Surrogate-model predictions

[surrogate HSE06] diamond, O on C's site next to W on C's site: pair binding energy for a Fermi level at the conduction band's bottom = 5.48 eV
[surrogate HSE] rutile TiO₂, complex formed by an oxygen vacancy and a vanadium interstitial defect: pair binding energy (V_O (q = +2) + vanadiumᵢ (q = +1) ⇌ (V_O–vanadiumᵢ) (q = +3), positive means attraction) = 0.44 eV
[surrogate HSE06] Si-I, Cu_i-Fe_i pair: binding energy (attraction positive) for Cu_i(+1) + Fe_i(+1) → Cu_i–Fe_i(+2) = -0.13 eV
[ML-estimated HSE06] zinc-blende InP, nearest-neighbour configuration of substitutional Nb on the In site and a vacant In site: binding energy, neutral complex from neutral partners = 2.02 eV
[surrogate HSE06] 4H-SiC [P63mc], complex of the Au_C substitutional defect and the N_C substitutional defect at nearest-neighbour separation: stabilization energy of the pair in Au_C(+1) + N_C(+1) → Au_C–N_C(+2) = -0.02 eV
[estimated HSE06] antiferrodistortive SrTiO3, complex of a Be atom occupying a Ti site and a P_Sr substitution: binding energy (attraction positive) for Be_Ti(0) + P_Sr(+3) → Be_Ti–P_Sr(+3) = 0.6 eV
[ML-predicted HSE06] bixbyite In2O3 [Ia-3], complex of La replacing an In atom and Mn replacing an In atom (remark: shallow levels aren't counted): transition level above valence band (+2/+1) = 0.51 eV
[surrogate HSE06] SnO, mobile interstitial Mg, q = +2, tetragonal: rate-limiting migration barrier = 0.63 eV
[surrogate HSE06] rock-salt MgO, magnesium at an oxygen site paired with rhenium on the magnesium site: complex binding energy with E_F at the conduction band's bottom = 2.09 eV
[estimated HSE06] HfZrO4 [Pc], 1NN complex of the As-on-Hf substitution with the Si-on-Zr substitution, an ordered alloy: binding energy in the neutral charge state = 0.49 eV
[ML-HSE06] m-HfO2, F on O's site next to Te on O's site: charge-conserving binding energy for F_O(+1) + Te_O(+2) → F_O–Te_O(+3) = 0.03 eV
[estimated HSE06] wurtzite GaN, Br on N's site next to Ta on Ga's site: pair binding energy at total charge +4 = -1.7 eV
[estimated HSE06] zinc-blende CdTe, Ge on Cd's site next to Zn on Cd's site (remark: shallow levels aren't counted): +2/0 charge-state transition energy above the VBM = 0.86 eV
[surrogate HSE06] monoclinic ZrO2, Cr at an interstitial site adjacent to Cl on the O sublattice: binding energy (positive if they attract) (between neutral defects) = 0.64 eV
[surrogate HSE06] diamond-cubic Ge [Fd-3m], Be_i defect as a nearest neighbour of the Sb_Ge substitutional defect: Fermi-level-dependent binding energy at the valence band's top = -0.41 eV
[surrogate HSE06] zinc-blende AlAs, Ag_Al-Hf_Al pair: energy gain upon Ag_Al(-2) + Hf_Al(+1) → Ag_Al–Hf_Al(-1) = 0.77 eV
[ML-estimated HSE06] bulk 2H-WS2, Zr on the W site beside Se at a S site: E_B (neutral) = 0.04 eV
[estimated HSE06] wurtzite ZnO [P63mc], nearest-neighbor pair of substitutional carbon on the zinc sublattice and arsenic replacing a zinc atom: stabilization energy of the pair in As_Zn(+1) + C_Zn(+1) → As_Zn–C_Zn(+2) = 0.74 eV
[estimated HSE06] β-Ga2O3, Lu on Ga's site next to interstitial Mn: binding energy (positive if they attract) (Lu_Ga(0) + Mn_i(+3) → Lu_Ga–Mn_i(+3)) = -0.01 eV
[ML-estimated HSE06] alpha-quartz silicon dioxide [No. 154], phosphorus-on-silicon substitution paired with a vanadium interstitial: association energy ((P_Si-vanadium_i)^{+1} from P_Si^{+1} + vanadium_i^{0}, energy cost of separating the pair) = 1.28 eV
[surrogate HSE06] β-Si3N4, complex of an extra, interstitial hydrogen atom and a Li_i interstitial: neutral complex dissociation energy = 3.85 eV
[ML-estimated HSE06] rhombohedral LaAlO3, interstitial Li as a nearest neighbour of N at a site normally held by O: binding energy (Fermi level at the conduction band's bottom) = 0.36 eV
[surrogate HSE06] hafnon (HfSiO4), P_O substitutional defect paired with the Zr_Hf substitutional defect at nearest-neighbour distance: association energy for P_O(+5) + Zr_Hf(0) → P_O–Zr_Hf(+5) = 0.16 eV
[ML-estimated HSE06] wurtzite AlN, complex of an As atom occupying a N site and Ca substituting for Al (remark: shallow levels aren't counted): transition level for 0/-1 relative to the VBM = 2.34 eV